Surrogate-model predictions

ML-HSE06 predicts that a complex of a Sc_Sn substitution and a Na atom at an interstitial site in cassiterite (SnO2) (remark: shallow levels aren't counted) has a +1/0 level below the conduction band minimum of 2.41 eV.

surrogate HSE06 predicts that a complex of substitutional W on the Hf sublattice and an Y_Hf substitution in HfO2 in Pca21 (remark: shallow levels aren't counted) has a ε(0/-1) above the valence band maximum of 3.68 eV.

ML-estimated HSE06 predicts that interstitial Li next to interstitial N in zinc-blende InP in F-43m has a binding energy (positive if they attract) (between neutral defects) of 1.33 eV.

ML-HSE06 gives the nearest-neighbour configuration of the Na_i defect and C on the Si sublattice in β-Si3N4 in P63/m a binding energy of the pair in charge state -3 of 2.91 eV.

surrogate HSE06 gives a complex of Be replacing a Zr atom and Li substituting for Zr in Hf0.5Zr0.5O2 in hafnia's polar orthorhombic form, with Hf and Zr in alternate (001) planes a binding energy of the -5 complex of -0.49 eV.

ML-predicted HSE06 gives O substituting for N next to Y in place of one Al atom in wurtzite AlN (remark: shallow levels aren't counted) a +1/0 level, VBM-referenced of 4.93 eV.

ML-predicted HSE06 predicts that C-site O with an adjacent C vacancy, q = +1 in SiC in P63mc (4H) has a migration barrier of 4 eV.

ML-estimated HSE06 gives Cu on the Ga sublattice paired with Ag occupying one Ga site at nearest-neighbour distance in cubic GaAs (remark: shallow levels aren't counted) a transition level for -3/-4 relative to the VBM of 1.33 eV.

estimated HSE06 predicts that the Re-on-Si substitution with one P atom in place of a host Si atom as its nearest neighbour in SiGe, ordered as zinc blende (the real alloy is random) (remark: shallow levels aren't counted) has a +2/+1 ionization level above the VBM of 0.31 eV.

surrogate HSE06 predicts that the Sn_In-Be_i complex in cubic In2O3 has a binding energy (positive if they attract) (Fermi level at the conduction band's bottom) of -0.72 eV.

estimated r2SCAN gives Ru on interstitial sites [0] in hafnon, HfSiO4 a hopping barrier for long-range diffusion of 0.83 eV.

ML-r2SCAN gives diffusing Sb interstitials in the +1 charge state in ZnSe in F-43m (zinc-blende) an activation energy for migration of 0.62 eV.

ML-predicted HSE06 gives a nearest-neighbor pair of an extra, interstitial Cr atom and substitutional F on the O sublattice in alpha-quartz SiO2 in P3221 a complex binding energy, F_O(0) + Cr_i(0) → F_O–Cr_i(0) of 2.1 eV.

ML-estimated hybrid DFT (HSE06) predicts that vanadium migration by the interstitial mechanism in InGaZnO4 in P2/m (ordered crystalline, charge +5) has a migration barrier of 1.58 eV.

ML-estimated HSE06 gives Hf replacing a Sc atom next to K in place of one Sc atom in bixbyite Sc2O3 (remark: shallow levels aren't counted) a thermodynamic charge transition level (+2/+1) from the valence band of 0.38 eV.

ML-predicted HSE06 gives La at a site normally held by W in the first coordination shell of the Li_W substitutional defect in 2H-WS2 in P63/mmc (remark: shallow levels aren't counted) a transition level for -1/-2 relative to the VBM of 0.96 eV.

ML-HSE06 predicts that a complex of a Pt_Si substitution and Ti in place of one Si atom in diamond cubic Si in Fd-3m has an energy gain upon Pt_Si(0) + Ti_Si(0) → Pt_Si–Ti_Si(0) of 0.58 eV.

ML-HSE06 predicts that the nearest-neighbour configuration of substitutional As on the O site and In substituting for Ce in ceria (CeO2) in Fm-3m has a binding energy (positive if they attract) (As_O(-1) + In_Ce(-1) → As_O–In_Ce(-2)) of 0.85 eV.

ML-predicted HSE06 predicts that a complex of a missing Y atom and a Fe interstitial in bixbyite Y2O3 (remark: shallow levels aren't counted) has a E(+3/+1) − E_VBM of 0.79 eV.

ML-predicted HSE06 predicts that a complex of one Ta atom in place of a host Be atom and Br occupying one O site at nearest-neighbour separation in wurtzite BeO in P63mc has a E_B (neutral) of 2.94 eV.

ML-predicted HSE06 gives the nearest-neighbour configuration of Nb substituting for Al and interstitial Co in α-Al2O3 in R-3c (remark: shallow levels aren't counted) a ε(+1/0) above the valence band maximum of 6.18 eV.

ML-HSE06 gives an extra, interstitial Mn atom beside Be on the C site in diamond a complex binding energy, Be_C(-1) + Mn_i(+1) → Be_C–Mn_i(0) of 4.7 eV.

ML-estimated HSE06 gives a nearest-neighbor pair of a lithium interstitial and sulfur in place of one germanium atom in germanium a binding energy, neutral complex from neutral partners of 0.61 eV.

ML-HSE06 predicts that the 1NN complex of Ta occupying one Cu site with Ga at a site normally held by O in cuprite Cu2O has a pair binding energy (Ga_O(-1) + Ta_Cu(+1) → Ga_O–Ta_Cu(0)) of 1.44 eV.